Estimated by a model fitted to DFT

| formula | method | remark | result |
|---|---|---|---|
| AuSn$_4$(010) deposited on PtSe$_2$(0001) | ML-r2SCAN+rVV10 | - | interface separation energy 0.5 J/m2 |
| CoGa$_3$(001) deposited on MoB(001) | ML-r2SCAN+rVV10 | - | interface separation energy 3.4 J/m2 |
| La(001) on YVO$_4$(100) | ML-r2SCAN+rVV10 | this method failed a lab check: a work of adhesion's change between two substrates | work of interfacial separation per unit area 1.6 J/m2 |
| MnIr(101) deposited on InSb(100) | ML-r2SCAN+rVV10 | this method failed a lab check: work of separation | interface separation energy 2.1 J/m2 |
| MoP$_2$(021) deposited on cubic TaN(100) | ML-r2SCAN+rVV10 | - | interface separation energy 2.4 J/m2 |
| Os(0001) on Re-terminated ReB$_2$(0001) | ML-r2SCAN+rVV10 | this method has passed no lab check, and failed one on pairs that react | work of interfacial separation per unit area 6.7 J/m2 |
| Ti$_2$AlN(0001) deposited on Ta$_3$B$_2$(110) | ML-r2SCAN+rVV10 | - | interface separation energy 5.4 J/m2 |
| Pd$_3$Sn(111) deposited on Rb$_2$P$_3$(001) | ML-r2SCAN+rVV10 | this method failed a lab check: work of separation | interface separation energy 0.6 J/m2 |
| Pm-3m TiIr3(111) on Fd-3m SrPd2(111) | ML-r2SCAN+rVV10 | - | interface separation energy 3 J/m2 |
| CuAu(101) on YB2(10−11) (aluminium diboride structure) | ML-r2SCAN+rVV10 | this method has passed no lab check, and failed one on pairs that react | work of interfacial separation per unit area 2.8 J/m2 |
| Ru$_5$Si$_3$(100) deposited on TiRe(100) | ML-r2SCAN+rVV10 | - | interface separation energy 5.8 J/m2 |
| P6/mmm TiB2(10-12) on I4/mmm TiGa3(001) | ML-r2SCAN+rVV10 | - | interface separation energy 3.6 J/m2 |
| Pm(0001) deposited on hexagonal MoS$_2$(0001) | ML-r2SCAN+rVV10 | this method failed a lab check: work of separation | interface separation energy 1.7 J/m2 |
| Y(0001) on YF$_3$(111) | ML-r2SCAN+rVV10 | this method failed a lab check: a work of adhesion's change between two substrates | work of interfacial separation per unit area 1.2 J/m2 |
| Cmcm NbB(111) on P42/mnm ZnSb2O6(100) | ML-r2SCAN+rVV10 | this method failed a lab check: work of separation | interface separation energy 3.6 J/m2 |
| Cr$_2$AlC(0001) deposited on V$_6$C$_5$(0001) | ML-r2SCAN+rVV10 | - | interface separation energy 6.4 J/m2 |
| Ag2BaSnSe4(010) [I222] grown on GaSb(111)B [F-43m] | ML-r2SCAN+rVV10 | - | interface separation energy 0.7 J/m2 |
| NbGe$_2$(10$\bar{1}$0) deposited on Nb(100) | ML-r2SCAN+rVV10 | - | interface separation energy 4.1 J/m2 |
| MoSi$_2$(001) deposited on Nb(100) | ML-r2SCAN+rVV10 | - | interface separation energy 5.3 J/m2 |
| monoclinic MoO$_2$(10$\bar{1}$) deposited on NbSb$_2$(10$\bar{1}$) | ML-r2SCAN+rVV10 | - | interface separation energy 1.1 J/m2 |
| Zn(0001) on Sc-terminated ScB$_2$(11$\bar{2}$1) | ML-r2SCAN+rVV10 | this method has passed no lab check, and failed one on pairs that react | work of interfacial separation per unit area 1.9 J/m2 |
| HfIr$_3$(100) deposited on MgBr$_2$(0001) | ML-r2SCAN+rVV10 | this method failed a lab check: work of separation | interface separation energy 0.4 J/m2 |
| TaIr$_3$(111) deposited on PbF$_2$(111) | ML-r2SCAN+rVV10 | this method failed a lab check: work of separation | interface separation energy 1.2 J/m2 |
| Ca$_2$ZnN$_2$(001) deposited on Cu$_2$CdSnS$_4$(001) | ML-r2SCAN+rVV10 | - | interface separation energy 0.9 J/m2 |